{"formula": "PtSb4", "sg": "P4/nbm", "xc": "ML-DFT (r2SCAN)", "modulus of hydrostatic compression [GPa]": 78}
{"formula": "InCuAg2Se4", "sg": "I-4", "xc": "ML-DFT (r2SCAN)", "modulus of hydrostatic compression [GPa]": 59}
{"formula": "V6GaAs", "sg": "Pm-3", "xc": "ML-DFT (r2SCAN)", "modulus of hydrostatic compression [GPa]": 192}
{"formula": "Sc4PSeS2", "sg": "P2/m", "xc": "ML-r²SCAN+rVV10", "modulus of hydrostatic compression [GPa]": 98}
{"formula": "Ca4H10O2SBe", "sg": "Pnma", "xc": "ML-r²SCAN+rVV10", "modulus of hydrostatic compression [GPa]": 46}
{"formula": "Ga3Pd4Mo", "sg": "R-3m", "xc": "ML-DFT (r2SCAN)", "modulus of hydrostatic compression [GPa]": 174}
{"formula": "SnY2Te7", "sg": "Cmmm", "xc": "ML-DFT (r2SCAN)", "modulus of hydrostatic compression [GPa]": 39}
{"formula": "Pt6CoTi", "sg": "P4/mmm", "xc": "ML-DFT (r2SCAN)", "modulus of hydrostatic compression [GPa]": 253}
{"formula": "RhCoV2C", "sg": "P4/mmm", "xc": "ML-DFT (r2SCAN)", "modulus of hydrostatic compression [GPa]": 237}
{"formula": "NdScAs2", "sg": "Cmcm", "xc": "ML-DFT (r2SCAN)", "modulus of hydrostatic compression [GPa]": 80}
{"formula": "Ag3CsI4", "sg": "C2/m", "xc": "ML-r²SCAN+rVV10", "modulus of hydrostatic compression [GPa]": 16}
{"formula": "BeRa3O4", "sg": "R-3c", "xc": "ML-DFT (r2SCAN)", "modulus of hydrostatic compression [GPa]": 67}
{"formula": "Ni3IrY4", "sg": "P4/mmm", "xc": "ML-DFT (r2SCAN)", "modulus of hydrostatic compression [GPa]": 99}
{"formula": "BaSb3", "sg": "Pm-3m", "xc": "ML-r²SCAN+rVV10", "modulus of hydrostatic compression [GPa]": 46}
{"formula": "Rb4Zr2Si3O12", "sg": "R-3c", "xc": "ML-DFT (r2SCAN)", "modulus of hydrostatic compression [GPa]": 105}
{"formula": "Zn8Pd4Ca", "sg": "I4/mmm", "xc": "ML-DFT (r2SCAN)", "modulus of hydrostatic compression [GPa]": 107}
{"formula": "Sc3V4BMo3C", "sg": "P4_132", "xc": "ML-DFT (r2SCAN)", "modulus of hydrostatic compression [GPa]": 168}
{"formula": "NaClO2", "sg": "P4_2/ncm", "xc": "ML-r²SCAN+rVV10", "modulus of hydrostatic compression [GPa]": 29}
{"formula": "HgGaTe3As7S7", "sg": "Ama2", "xc": "ML-r²SCAN+rVV10", "modulus of hydrostatic compression [GPa]": 16}
{"formula": "ZrTa4S10", "sg": "R3m", "xc": "ML-r²SCAN+rVV10", "modulus of hydrostatic compression [GPa]": 36}
{"formula": "distrontium magnesium disilicate", "sg": "C2/c", "xc": "ML-DFT (r2SCAN)", "modulus of hydrostatic compression [GPa]": 86}
{"formula": "ZrPdSiAs", "sg": "P4/nmm", "xc": "ML-DFT (r2SCAN)", "modulus of hydrostatic compression [GPa]": 136}
{"formula": "Zn8Mg30Li2O39", "sg": "Pmm2", "xc": "ML-DFT (r2SCAN)", "modulus of hydrostatic compression [GPa]": 161}
{"formula": "RuSr3KO6", "sg": "R-3c", "xc": "ML-DFT (r2SCAN)", "modulus of hydrostatic compression [GPa]": 96}
{"formula": "Ir2GdBa3O9", "sg": "P6_3/mmc", "xc": "ML-DFT (r2SCAN)", "modulus of hydrostatic compression [GPa]": 129}
{"formula": "ZnGeC", "sg": "P2_1/c", "xc": "ML-DFT (r2SCAN)", "modulus of hydrostatic compression [GPa]": 72}
{"formula": "Sc5Co2", "sg": "R-3m", "xc": "ML-DFT (r2SCAN)", "modulus of hydrostatic compression [GPa]": 73}
{"formula": "Be4LiN3", "sg": "Iba2", "xc": "ML-DFT (r2SCAN)", "modulus of hydrostatic compression [GPa]": 175}
{"formula": "Co2Cr3O12", "sg": "R-3", "xc": "ML-r²SCAN+U", "modulus of hydrostatic compression [GPa]": 30}
{"formula": "Ba3GeO4", "sg": "Pmn2_1", "xc": "ML-DFT (r2SCAN)", "modulus of hydrostatic compression [GPa]": 50}
{"formula": "Y2Pt3AgAl4", "sg": "P-4m2", "xc": "ML-DFT (r2SCAN)", "modulus of hydrostatic compression [GPa]": 127}
{"formula": "Al2Sc6La6C3N4", "sg": "I4/mmm", "xc": "ML-DFT (r2SCAN)", "modulus of hydrostatic compression [GPa]": 93}